ML-r2SCAN predicts that the (2 1 3) Mg13Ag9SnPd7 surface in I41/a has a work function of 4.0 eV.
ML-LDA predicts that the (0001) surface of CuC5 in R-3m has a work function of 4.6 eV.
ML-PBEsol predicts that the (131) surface of Hf4ZnCu in Cmmm has a work function of 4.2 eV.
ML-r2SCAN predicts that the (1 1 1) Al3W5Ru2 surface in P4/mmm has a work function of 4.6 eV.
ML-r2SCAN predicts that the (0 1 3) MnTh2N3 surface in Immm has a work function of 2.7 eV.
ML-r2SCAN gives the (10-17) Zr2Nb2C3 surface in R-3m a work function of 3.9 eV.
ML-r2SCAN+rVV10 predicts that the (1 0 3) Sc3HgSe surface in Pnma has a work function of 3.4 eV.
ML-r2SCAN gives the (11-22) surface of CaAu2Sn in P63/mmc a work function of 3.7 eV.
ML-r2SCAN predicts that the (30-31) surface of AuGaSn in P-6m2 has a work function of 4.3 eV.
ML-r2SCAN gives the (1 0 1) Mo3Au surface in I-4 a work function of 4.4 eV.
ML-r2SCAN predicts that the (1 0 0) LaHg2Sn2 surface in P4/nmm has a work function of 3.9 eV.
ML-r2SCAN gives the (2 0 -1) Pr5N2 surface in C2/c a work function of 3.0 eV.